Surrogate-model predictions

Q: What does ML-estimated HSE06 give for Hf replacing a Si atom paired with substitutional Li on the Si sublattice in α-quartz SiO2 (space group P3221)?
A: The reaction energy gain for Hf_Si(0) + Li_Si(+1) → Hf_Si–Li_Si(+1) is 1.67 eV.

Q: What does surrogate HSE06 give for the Be_Hf substitutional defect paired with Sc at a site normally held by Hf at nearest-neighbour distance in baddeleyite-type HfO2?
A: The binding energy associated with Be_Hf(+1) + Sc_Hf(0) → Be_Hf–Sc_Hf(+1) is 1.01 eV.

Q: What does estimated HSE06 give for the B-on-N substitution directly beside the Na_B substitutional defect in BN (space group F-43m)?
A: The energy lowering upon pairing, B_N(+1) + Na_B(+1) → B_N–Na_B(+2) is 4.64 eV.

Task: estimate the surrogate HSE06 result for a single O interstitial immediately neighbouring Pt on the C sublattice in 4H-SiC (space group P63mc).
Answer: binding energy (Fermi level at mid-gap) 1.5 eV

Q: What does estimated HSE06 give for the C_O-Sc_Al complex in α-Al2O3?
A: The binding energy (positive if they attract) (C_O(+1) + Sc_Al(0) → C_O–Sc_Al(+1)) is 0.42 eV.

Q: What does ML-predicted HSE06 give for one Mo atom in place of a host W atom directly beside Ga occupying one W site in 2H-WS2?
A: The binding energy associated with Ga_W(0) + Mo_W(0) → Ga_W–Mo_W(0) is -0.07 eV.

Q: What does estimated HSE06 give for Fe occupying one Zn site adjacent to the V_In defect in InGaZnO4 (space group P2/m) (an ordered alloy)?
A: The binding energy (positive if they attract) (Fermi level at mid-gap) is 1.06 eV.

Task: estimate the estimated HSE06 result for a nearest-neighbor pair of substitutional Te on the O sublattice and a Li_Ga substitution in β-Ga2O3.
Answer: binding energy (positive if they attract) (between neutral defects) 3.12 eV

Task: estimate the ML-estimated HSE06 result for a Fe_i interstitial beside a cobalt interstitial in zinc-blende GaAs.
Answer: binding energy of the pair in charge state +2 -0.16 eV

Task: estimate the estimated HSE06 result for In on Ga's site next to Sr on Ga's site in wurtzite GaN (space group P63mc).
Answer: binding energy (positive if they attract) (between neutral defects) -0.02 eV

Q: What does estimated HSE06 give for Cl on O's site next to Ta on Sc's site in bixbyite Sc2O3?
A: The defect-pair binding energy for Cl_O(+1) + Ta_Sc(+1) → Cl_O–Ta_Sc(+2) is -0.01 eV.

Q: What does estimated HSE06 give for substitutional Nb on the Al sublattice paired with Si substituting for Al in wurtzite AlN (space group P63mc)?
A: The binding energy (positive if they attract) (Nb_Al(0) + Si_Al(+1) → Nb_Al–Si_Al(+1)) is 0.19 eV.

Q: What does surrogate HSE06 give for the 1NN complex of one Au atom in place of a host Ge atom with the Li_Si substitutional defect in zinc-blende SiGe (space group F-43m) (an ordered alloy)?
A: The binding energy of the pair in charge state -2 is 1.34 eV.

Task: estimate the ML-estimated HSE06 result for the Mn_i defect as a nearest neighbour of B at a site normally held by W in bulk 2H-WSe2.
Answer: binding energy of the pair in charge state 0 3.07 eV

Q: What does ML-predicted HSE06 give for a V_N vacancy next to a Cl_i interstitial in sinoite (Si2N2O)?
A: The stabilization energy of the pair in v_N(+1) + Cl_i(0) → v_N–Cl_i(+1) is 2.67 eV.

Task: estimate the estimated HSE06 result for the nearest-neighbour pair of interstitial O and Li on the Si sublattice in diamond cubic Si (space group Fd-3m).
Answer: binding energy (positive if they attract) (Fermi level at mid-gap) 1.17 eV

Task: estimate the surrogate HSE06 result for Mg on Sn's site next to Zn on Sn's site in rutile SnO2 (space group P42/mnm).
Answer: fixed-charge binding energy (q = +1) 1.31 eV

Task: estimate the estimated HSE06 result for the nearest-neighbour configuration of Ga at a site normally held by O and the Ti-on-Hf substitution in Hf0.5Zr0.5O2 in hafnia's polar orthorhombic form, with Hf and Zr in alternate (001) planes.
Answer: energy lowering upon pairing, Ga_O(-1) + Ti_Hf(0) → Ga_O–Ti_Hf(-1) 1.16 eV

Q: What does ML-estimated HSE06 give for the 1NN complex of a single H interstitial with B at a site normally held by La in hexagonal La2O3?
A: The binding energy associated with B_La(+1) + H_i(+1) → B_La–H_i(+2) is 0.76 eV.

Q: What does ML-estimated HSE06 give for a complex of interstitial Cr and a Fe interstitial in bromellite (BeO)?
A: The E_B (neutral) is 1.18 eV.

Task: estimate the surrogate HSE06 result for Se on O's site next to interstitial Cl in hafnon (HfSiO4).
Answer: fixed-charge binding energy (q = -1) 0.79 eV

Q: What does ML-estimated HSE06 give for an I atom occupying a Ge site beside Al in place of one Ge atom in germanium?
A: The binding energy (positive if they attract) (Fermi level at the conduction band's bottom) is 0.91 eV.

Task: estimate the ML-predicted HSE06 result for Fe on In's site next to Mg on In's site in bixbyite In2O3.
Answer: binding energy (positive if they attract) (Fe_In(0) + Mg_In(-1) → Fe_In–Mg_In(-1)) 0.02 eV

Q: What does ML-predicted HSE06 give for a Ni_i interstitial beside F on the O site in anatase TiO2 (space group I41/amd)?
A: The binding energy (positive if they attract) (F_O(+1) + Ni_i(0) → F_O–Ni_i(+1)) is 0.07 eV.

Q: What does ML-HSE06 give for Ti on Zr's site next to interstitial Co in monoclinic ZrO2 (space group P21/c)?
A: The binding energy (positive if they attract) (between neutral defects) is 0.9 eV.

Task: estimate the surrogate HSE06 result for the nearest-neighbour configuration of Zr on the Cd sublattice and the Te vacancy in zinc-blende CdTe (space group F-43m).
Answer: fixed-charge binding energy for Zr_Cd(+2) + v_Te(0) → Zr_Cd–v_Te(+2) 0.32 eV

Task: estimate the ML-estimated HSE06 result for Ag on Mg's site next to Mn on Mg's site in B1 MgO.
Answer: binding energy (positive if they attract) (Ag_Mg(0) + Mn_Mg(+1) → Ag_Mg–Mn_Mg(+1)) 0.48 eV

Q: What does surrogate HSE06 give for Be at a site normally held by Si in the first coordination shell of an extra Li atom between lattice sites in zircon-type ZrSiO4?
A: The reaction energy gain for Be_Si(+1) + Li_i(+1) → Be_Si–Li_i(+2) is 0.34 eV.

Task: estimate the ML-estimated HSE06 result for the Te_O-N_i complex in ceria (CeO2) (space group Fm-3m).
Answer: neutral binding energy 0.4 eV

Q: What does surrogate HSE06 give for Zn substituting for Ga directly beside an interstitial Co atom in zinc-blende GaP?
A: The equilibrium binding energy at the valence band's top is 0.6 eV.

Task: estimate the ML-estimated HSE06 result for one Re atom in place of a host Al atom in the first coordination shell of one In atom in place of a host Al atom in zinc-blende AlAs (space group F-43m).
Answer: pair binding energy for a Fermi level at mid-gap 0.1 eV

Q: What does surrogate HSE06 give for the O vacancy paired with interstitial Mn in wurtzite ZnO (space group P63mc)?
A: The complex binding energy for total charge +2 is 0.84 eV.